Estimates for ideal, clean interfaces

compound	theory	remark	W$_{sep}$ [J m-2]
trivanadium silicide (110) (Pm$\bar{3}$n)/Ti$_{2}$GaN(0001) (P6$_{3}$/mmc) stack	ML-r²SCAN+rVV10	-	4.2
platinum digermanide (010) (Pnnm)/cobalt monogermanide (110) (C2/m) stack	ML-r²SCAN+rVV10	-	2.82
strontium stannate (001) (Pnma)/strontium zirconate (110) (Pm$\bar{3}$m) stack	ML-r²SCAN+rVV10	-	3.07
sodium yttrium sulfide (0001) (R$\bar{3}$m)/lanthanum niobate (22$\bar{1}$) (C2/c) stack	ML-r²SCAN+rVV10	-	0.53
Rb$_{2}$PtC$_{2}$(10$\bar{1}$0) (P$\bar{3}$m1)/bismuth vanadate (010) (C2/c) stack	ML-r²SCAN+rVV10	-	0.67
niobium arsenide (101) (I4$_{1}$md)/KErTe$_{2}$(11$\bar{2}$0) (R$\bar{3}$m) stack	ML-r²SCAN+rVV10	this method failed a lab check: work of separation	1.25
Pt$_{3}$Si(10$\bar{1}$) (C2/m)/barium titanate (110) (P4mm) stack	ML-r²SCAN+rVV10	this method failed a lab check: work of separation	1.49
LaZn(100) (Pm$\bar{3}$m)/MnIr(101) (P4/mmm) stack	ML-r²SCAN+rVV10	-	3.13
film of AgMg(110) on diniobium carbide (01$\bar{1}$1)	ML-r²SCAN+rVV10	this method has passed no lab check, and failed one on pairs that react	2.32
Te$_{2}$SO$_{7}$(110) (Pmn2$_{1}$)/tin sesquisulfide (001) (Pnma) stack	ML-r²SCAN+rVV10	-	0.27
P4/nmm Bi2OS2(001) on R-3m RbNdS2(10-11)	ML-r²SCAN+rVV10	-	0.28
Fm-3m Pd(110) on Pnma PtSi(100)	ML-r²SCAN+rVV10	-	4.21
Pm-3m YZn(100) on Fm-3m Cu(111)	ML-r²SCAN+rVV10	-	2.98
Fm-3m TaC(100) on P6/mmm LaGa2(10-12)	ML-r²SCAN+rVV10	-	1.77
niobium(111) (Im$\bar{3}$m)/Ta$_{2}$Ni(101) (I4/mcm) stack	ML-r²SCAN+rVV10	-	5.27
Hf$_{3}$Si$_{2}$(100) (P4/mbm)/NbPd$_{3}$(001) (I4/mmm) stack	ML-r²SCAN+rVV10	-	4.2
Pm-3m Pd3Sn(110) on F-43m SiGe(110)	ML-r²SCAN+rVV10	this method failed a lab check: work of separation	3.05
aluminum diboride (10$\bar{1}$1) (P6/mmm)/zinc tungstate (110) (P2/c) stack	ML-r²SCAN+rVV10	this method failed a lab check: work of separation	1.43
germanium disulfide (001) (P2$_{1}$/c)/strontium nitride bromide (0001) (R$\bar{3}$m) stack	ML-r²SCAN+rVV10	-	0.15
manganese sulfide (100) (Fm$\bar{3}$m)/lutetium titanate (100) (Fd$\bar{3}$m) stack	ML-r²SCAN+rVV10	-	0.99
erbium arsenide (100) (Fm$\bar{3}$m)/copper diselenide (101) (Pnnm) stack	ML-r²SCAN+rVV10	-	0.88
SrMg$_{2}$Sb$_{2}$(0001) (P$\bar{3}$m1)/SrIn$_{2}$P$_{2}$(0001) (P6$_{3}$/mmc) stack	ML-r²SCAN+rVV10	-	1.02
magnesium fluoride (110) (P4$_{2}$/mnm)/RbLaO$_{2}$(0001) (R$\bar{3}$m) stack	ML-r²SCAN+rVV10	-	0.25
Ta$_{2}$Se$_{3}$(10$\bar{1}$) (P2$_{1}$/m)/indium tantalate (010) (P2/c) stack	ML-r²SCAN+rVV10	this method failed a lab check: work of separation	0.4
film of AgMg(110) on TiAl-terminated Ti$_{3}$AlC(111)	ML-r²SCAN+rVV10	this method has passed no lab check, and failed one on pairs that react	2.67
potassium iodide (110) (Fm$\bar{3}$m)/zirconium trisulfide (001) (P2$_{1}$/m) stack	ML-r²SCAN+rVV10	-	0.24
thorium monotelluride (111) (Pm$\bar{3}$m)/TaIr$_{3}$(111) (Pm$\bar{3}$m) stack	ML-r²SCAN+rVV10	-	3.79
Hf$_{5}$Te$_{4}$(110) (I4/m)/gadolinium orthogallate (001) (Pnma) stack	ML-r²SCAN+rVV10	this method failed a lab check: work of separation	1.27
zinc(0001) (P6$_{3}$/mmc)/cadmium sulfide (10$\bar{1}$0) (P6$_{3}$mc) stack	ML-r²SCAN+rVV10	this method failed a lab check: work of separation	0.68
zinc cyanamide (110) (I$\bar{4}$2d)/strontium pyroborate (100) (P2$_{1}$/c) stack	ML-r²SCAN+rVV10	-	1.05
thorium monophosphide (100) (Fm$\bar{3}$m)/barium hydride chloride (001) (P4/nmm) stack	ML-r²SCAN+rVV10	this method failed a lab check: work of separation	0.36
Pm-3m LuPd(100) on Fm-3m LaS(100)	ML-r²SCAN+rVV10	-	1.53